The following values are all machine-learning estimates of the named functional's results, rather than calculations or measurements. Some random noise has been added.

This section concerns Pd at an interstitial site at the boundary between Si(110) and a film of Na (bcc) (remark: an idealized interface), whose best-site segregation energy in ML-estimated r2SCAN is -1.38 eV.
The entry for substitutional Ga with the Se_Si substitutional defect as its nearest neighbour in Si (Fd-3m) records the ML-estimated HSE06 defect binding energy (pair and separate parts all uncharged, positive means bound) as about 1.9 eV.
Note on the Mn interstitial taken up by a single P vacancy in InP (F-43m): association energy (energy released on pairing, with all species neutral) with ML-estimated HSE06 is 2.34 eV.
For one W atom in an interstitial position attached to a monovacancy with three Sn substituted in its first shell in silicon, the ML-estimated HSE06 interstitial trapping energy (energy before capture minus energy after, neutral charge states throughout) is about 2.60 eV.
Result for an interface holding 11.8 atoms of O per square nanometre between Ni(001) and TiO2(110) (rutile structure) (remark: this method failed a lab check: a work of adhesion's change between two substrates), ML-estimated r2SCAN+rVV10 level, work of separation (relaxed, with the impurity staying on whichever surface gives the lower energy): 1.28 J/m².
The ML-estimated HSE06 number for the binding energy (cost of moving the two defects far apart, all species neutral) of the nearest-neighbour pair of Nb at an interstitial site and Ga substituting for Si in SiGe (F-43m) is 1.53 eV.
